# ML estimates for known or invented materials

ML-r2SCAN predicts that the (001) surface of Mg2SiZn (space group Cmcm) has a WF of 3.97 eV.
ML-r2SCAN gives the (001) surface of AsSr3Zn (space group P21/m) a WF of 2.50 eV.
ML-r2SCAN predicts that the (0001) surface of PdCo3 (space group R-3m) has a WF of 4.73 eV.
ML-r2SCAN gives the (100) surface of Zr2Nb2C3 (space group C2/m) a WF of 4.95 eV.